Estimates, from a fitted model

Columns: ML-estimated a lattice parameter [Å]; ML-estimated volume per atom [Å³/atom]; ML-estimated incompressibility [GPa]; ML-estimated total thermal conductivity [W/(m K)]
TiCu2Ni (Fm-3m) 5.04 12.47 150 27.3
EuAl2S4Cl (P4/mmm) 6.5 22.5 39.9 1.92
Ge0.36Zr8.64S2 (I41/amd, #141) 9.7 20.5 120 2.39
GdSiCo4 (P6/mmm, #191) 5.09 13.76 153 15.1
Ta7B8Ir6 (P6/m, #175) 6.6 11.73 334 13.0
TiAlO2 (Fm-3m, #225) 4.16 9.40 199 9.6
NiCa (Fm-3m, #225) 4.51 21.4 50 50
Cu1.72Co1.28O4 (Fd-3m, #227) 8.2 9.68 180 6.1
Ce5Pb3As (P63/mcm) 9.8 30.4 55 0.86
Y0.96Se0.04Hg (Pm-3m, #221) 3.88 24.9 72 15.0
GaNiP2S6 (P-31c, #163) 5.77 19.68 33.3 4.03
Pt0.8Ge0.2 (Fm-3m) 6.00 15.06 241 11.2
VLi6IO5 (F-43m, #216) 7.8 12.38 56 2.12
CaCo1.469Ni0.391As1.8Sn0.2 (I4/mmm, #139) 4.17 16.96 73 12.0
LaPt3.1Ge0.9 (P4/nmm) 5.32 18.84 144 12.3
TaHf2 (P63/mmc, #194) 3.49 20.9 116 15.8